Approximate values from a learned model (not first-principles results):

Compound & Space group & Theory & Lowest Drude plasma frequency [eV] \\
\hline
CoRh4ZnGa2 & P4/mmm & ML-r2SCAN meta-GGA & 4.08 \\
Ca2Ga3Sn4 & C2/m & ML-r2SCAN meta-GGA & 4.03 \\
Y8CoTe4S3 & Cm & ML-r2SCAN+rVV10 & 1.20 \\
Zr12Nb36Ga2Sn9Bi5 & P3m1 & ML-r2SCAN meta-GGA & 1.73 \\
Ba16Sr4Mg4Si3Ir2 & P4/mmm & ML-r2SCAN meta-GGA & 0.88 \\
La4TmLuHf5Pt & P1 & ML-r2SCAN meta-GGA & 1.75 \\
NaTa2SnGe2W2S16 & Pm & ML-r2SCAN+rVV10 & 0.04 \\
ZnFe4Si4 & Pmm2 & ML-r2SCAN meta-GGA & 1.37 \\